ML-r2SCAN meta-GGA predicts that the (20-1) facet of monoclinic BaReOs3Si4 (barium rhenium osmium silicide) in Cm, No. 8 has a work function of 3.0 eV.

ML-r2SCAN+U gives rhombohedral NaIn2UI6 (sodium indium uranium iodide) in R3, No. 146 a shear modulus of 4.3 GPa.

ML-r2SCAN+rVV10 predicts that PtSn(10-11) with a Sc2C(01-11) overlayer, lattice match 4 (remark: this method failed a lab check) has a work of separation of 3.0 J/m².

ML-r2SCAN+rVV10 gives the PdBi2/1L WSi2N4 junction a unrelaxed work of separation of 0.3 J/m².

ML-r2SCAN with HSE06 band edges gives substitutional aluminum on the molybdenum site in orthorhombic Y2Mo3O12 (yttrium molybdenum oxide) in Pba2, No. 32 (remark: further charges may be stable) a transition level above valence band (+1/0) of 1.8 eV.

ML-r2SCAN meta-GGA predicts that monoclinic intermetallic Hf2CoRh in Pm, No. 6 has a resistivity at 300 K of 41 μΩ cm.

ML-r2SCAN+D3 gives a-GeSiTeSe (atomic ratio Ge:Si:Te:Se = 2:16:67:15) (remark: a learned potential made the glass) a formation energy of 0.0 eV/atom.

ML-HSE06 hybrid DFT gives the (100) facet of tetragonal ordered Ba0.5Sr0.5SiO3 in I4mm, No. 107 (from the bulk band edges) an ionization potential of 7.6 eV.

ML-r2SCAN with HSE06 band edges gives substitutional carbon on the oxygen site in monoclinic Bi2W3O12 (bismuth tungsten oxide) in P2_1/c, No. 14 (Δμ at the growth limit of lowest defect ΔHf) (remark: further charges may be stable) a formation energy with Fermi level in mid gap of 4.0 eV.

ML-r2SCAN meta-GGA gives hexagonal intermetallic Rh3Nb2W3 in P-62m, No. 189 a predicted band gap of 0.0 eV.

ML-r2SCAN+rVV10 predicts that Pb(111) on top of Hf-terminated HfB2(0001) (aluminium diboride type) (remark: this method failed a lab check) has a work of separation of 2.6 J/m².

ML-r2SCAN meta-GGA predicts that the (11-22) surface of Zn3Ni in P63/mmc has a surface energy of 1.2 J/m2.